Estimates, from a fitted model

Table. ML-estimated bulk modulus [GPa].
Mg2NiIr5B2 (No. 127), 243
ScTaO4, 195
VSi, 176
MnSnSb2, 42.2
FRuYb, 125
Bi0.9P0.1, 35.5
GdRh3SeS4, 124
K2Mg3Mn2F12, 70
LiTbO3, 110
Sc2Ir2O7, 222
TiB1.92Co0.05, 246
RbPdCl3, 19.1
Sc2Ti2O7, 195
Zn4Sb2O9, 160
SbOBr3, 12.0
SnBr, 20.0
Ba2CaTl2Ni2O8, 112
HoNi10In2, 155
EuIn3Pt, 68
O12S3Yb2, 41.1
Bi1.96Sb0.04S3, 36.6
Ba3Br2O2, 40.3
Cs2Ba3Cl8, 23.3
Ag0.02Xe0.98, 3.84
Eu5Y11O24, 141
Na2Te3, 17.3
TbH3, 85
Sc2Sb5, 62
Zn0.555Mn0.185Fe0.18Mg0.08Al2O4, 211
BaPdIn3H3S8, 31.6
ZnSn(AlO3)2, 189
Zr3SbC2, 159